{"compound": "rhombohedral Pr3SmO6", "space_group": "R-3", "method": "ML-HSE06", "remark": "4f levels left out", "predicted Eg^dir [eV]": 5.44}
{"compound": "Ho3Sc5W2O18", "space_group": "P321", "method": "ML-r²SCAN+rVV10", "remark": "4f levels left out", "predicted Eg^dir [eV]": 3.57}
{"compound": "Mn3TaS4", "space_group": "P-43m", "method": "ML-HSE06", "predicted Eg^dir [eV]": 1.67}
{"compound": "monoclinic Ca3SrMg2Si4O14", "space_group": "Cm", "method": "ML-HSE06", "predicted Eg^dir [eV]": 6.51}
{"compound": "orthorhombic BaBiCoTiO6", "space_group": "Pmc21", "method": "ML-r²SCAN+U", "predicted Eg^dir [eV]": 2.01}
{"compound": "BiMnZnAlTe2", "space_group": "P3m1", "method": "ML-HSE06", "predicted Eg^dir [eV]": 1.45}
{"compound": "monoclinic TlReAg2PbCl8", "space_group": "C2/m", "method": "ML-HSE06", "predicted Eg^dir [eV]": 1.53}
{"compound": "tetragonal CdB2S4", "space_group": "I-4", "method": "ML-r2SCAN", "predicted Eg^dir [eV]": 3.30}
{"compound": "monoclinic C14H12CuN4O4", "space_group": "C2/c", "method": "ML-r²SCAN+rVV10", "predicted Eg^dir [eV]": 1.88}
{"compound": "tetragonal C2GeO6", "space_group": "P42/mnm", "method": "ML-HSE06", "predicted Eg^dir [eV]": 5.02}
{"compound": "C4H12Pd3Mo2N2O10", "space_group": "P-1", "method": "ML-r²SCAN+U+rVV10", "predicted Eg^dir [eV]": 2.09}
{"compound": "rhombohedral HfZn(BO3)2", "space_group": "R-3", "method": "ML-HSE06", "predicted Eg^dir [eV]": 6.66}
{"compound": "monoclinic AlAsP", "space_group": "C2", "method": "ML-r²SCAN+rVV10", "predicted Eg^dir [eV]": 1.49}
{"compound": "Na2MgCdF6", "space_group": "R3", "method": "ML-HSE06", "predicted Eg^dir [eV]": 7.13}
{"compound": "triclinic Y5Th3Mg9N15", "space_group": "P-1", "method": "ML-HSE06", "predicted Eg^dir [eV]": 2.11}
{"compound": "RbAlS2", "space_group": "C2/c", "method": "ML-HSE06", "predicted Eg^dir [eV]": 4.56}
{"compound": "rhombohedral Li2Ag4Sn9Te9", "space_group": "R-3", "method": "ML-HSE06", "predicted Eg^dir [eV]": 0.89}
{"compound": "monoclinic BaBAsO5", "space_group": "P21/c", "method": "ML-r2SCAN", "predicted Eg^dir [eV]": 4.66}
{"compound": "Ca2SeCl2", "space_group": "P-3m1", "method": "ML-HSE06", "predicted Eg^dir [eV]": 4.96}
{"compound": "monoclinic Mn2Te3O8", "space_group": "C2/c", "method": "ML-HSE06", "predicted Eg^dir [eV]": 3.87}
{"compound": "rhombohedral C3H18N3K3O9S3", "space_group": "R-3", "method": "ML-r²SCAN+rVV10", "predicted Eg^dir [eV]": 3.39}
{"compound": "Ca2TaNbSnIrO11", "space_group": "P21/c", "method": "ML-r2SCAN", "predicted Eg^dir [eV]": 0.35}
{"compound": "MgAl3As3Te", "space_group": "Aea2", "method": "ML-r2SCAN", "predicted Eg^dir [eV]": 1.81}
{"compound": "Er2Mg3CdTe10", "space_group": "C2/m", "method": "ML-HSE06", "remark": "4f levels left out", "predicted Eg^dir [eV]": 1.27}